Wherever a method is named below, the value is a machine-learned estimate of what it would give, not a calculation or measurement. Some random noise has been added.

Our ML-DFT (r2SCAN) estimate of the dopant segregation energy (best interface site relative to the semiconductor interior, negative if the interface is preferred) for Al at a site normally held by Ge at the Bi/Ge(111) interface (remark: an idealized interface) is -0.2 eV.
Within the ML-DFT (r2SCAN) approximation, the segregation energy (minimum dopant energy over interface sites minus its energy within the semiconductor) for an extra Cr atom between lattice sites at the interface of Ge(110) with an overlayer of Y₃Si₅ (remark: an idealized interface) takes the value -1.9 eV.
This section concerns the C interstitial at the interface between Cd and Si(001) (remark: an idealized interface), whose interfacial dopant segregation energy in ML-DFT (r2SCAN) is about -0.8 eV.
When Zn occupying one Ge site placed at the YPd₃-on-Ge(001) interface (remark: an idealized interface) is treated with ML-DFT (r2SCAN), the segregation energy (energy change on moving the dopant from inside the semiconductor to its most stable interface site) is about -0.6 eV.
The short answer is that the ML-DFT (r2SCAN) segregation energy per dopant atom for the H_i defect at the interface that Si(111) forms with YRh (relaxed from COD 2310893) (remark: an idealized interface) is -1.5 eV.
Question: For Ru at an interstitial site at the interface of SiGe(110) with an overlayer of Mo₃Ge (remark: an idealized interface), what is the segregation energy (negative when the best interface site is more stable than a site inside the semiconductor) in ML-DFT (r2SCAN)? Answer: -2.3 eV.
For Pt at an interstitial site at an interface site in the GdSi (FeB type)/SiGe(001) stack (remark: an idealized interface), ML-DFT (r2SCAN) gives the dopant segregation energy (best interface site relative to the semiconductor interior, negative if the interface is preferred) as about -4.15 eV.
Note on a substitutional C atom at the interface between ScSi (CrB type) and Ge(001) (remark: an idealized interface): dopant segregation energy (positive if the dopant prefers the semiconductor interior to every interface site) with ML-DFT (r2SCAN) is about -1.61 eV.
According to ML-DFT (r2SCAN), the segregation energy per dopant atom for Sn substituting for Si at the boundary between Si(110) and a film of ZrW₂ (remark: an idealized interface) equals -0.5 eV.
The interfacial dopant segregation energy obtained with ML-DFT (r2SCAN) for an interface between Lu₃Si₅ (AlB2 type with ordered vacancies) and Ge(111) containing a substitutional As atom (remark: an idealized interface) is about -2.25 eV.
Turning to the NiP₃ (relaxed from COD 1526484)/Si(110) interface with a single Pd interstitial (remark: an idealized interface), the ML-DFT (r2SCAN) solute segregation energy (energy with the dopant at its preferred interface site less that with it in the semiconductor) amounts to -1.46 eV.
The segregation energy (best interface site versus semiconductor bulk, negative values favour pile-up) for the Cu interstitial at the Si(111) face beneath a layer of Nb₃Ir (relaxed from COD 4124664) (remark: an idealized interface), according to ML-DFT (r2SCAN), is -0.9 eV.
Method: ML-DFT (r2SCAN); property: bulk-to-interface segregation energy; structure: a single Ru interstitial at the interface of Zn on Si(111) (remark: an idealized interface); value: -2.5 eV.
If ML-DFT (r2SCAN) is used for Ge on the Si sublattice at an interface site in the amorphous In₀.₉P₀.₁O₁.₆/Si(001) stack (remark: an idealized interface; a learned potential made the glass), the resulting segregation energy (energy change on moving the dopant from inside the semiconductor to its most stable interface site) is about 0.22 eV.
The ML-DFT (r2SCAN) data give the interface segregation energy (referenced to the dopant inside the semiconductor, negative if the best interface site attracts it) for the Mg-on-Si substitution at the interface between Mg and SiGe(110) (remark: an idealized interface) as -1.7 eV.
Method: ML-DFT (r2SCAN); property: segregation energy (energy change on moving the dopant from inside the semiconductor to its most stable interface site); structure: an interstitial Li atom at the interface that Si(001) forms with YNi (relaxed from COD 2106095) (remark: an idealized interface); value: about -0.3 eV.
